Estimated by a model fitted to DFT

1. 4H-SiC in P63mc, complex of Ga substituting for Si and a N_i interstitial: ML-predicted HSE06 binding energy (positive if they attract) (Ga_Si(-1) + N_i(-1) → Ga_Si–N_i(-2)) -0.55 eV
2. Hf0.5Zr0.5O2 in hafnia's polar orthorhombic form, with Hf and Zr in alternate (001) planes, 1NN complex of a single Ti atom replacing Zr with the Ga_Zr substitutional defect: estimated HSE06 pair binding energy at total charge +2 0.22 eV
3. hexagonal La2O3, As_O-Si_O pair: ML-HSE06 fixed-charge binding energy (q = -1) 1.47 eV
4. monoclinic HfO2, Se on O's site next to interstitial F: ML-estimated HSE06 pair binding energy (Se_O(+4) + F_i(-1) → Se_O–F_i(+3)) 2.31 eV
5. rutile SnO2, Zr atom at an interstitial site in charge state +2: ML-estimated r2SCAN energy barrier for diffusion (excluding formation) 1.43 eV
6. theta-Al2O3 in C2/m, Ge occupying one Al site adjacent to the V_Al defect: surrogate HSE06 pair binding energy at total charge +2 -0.82 eV
7. β-Ga2O3, nitrogen at an oxygen site next to strontium in place of one gallium atom: ML-estimated HSE06 Fermi-level-dependent binding energy at the conduction band's bottom -0.98 eV
8. antiferrodistortive SrTiO3, nearest-neighbour pair of Fe occupying one Ti site and the Cl-on-O substitution: surrogate HSE06 complex binding energy for total charge 0 0.16 eV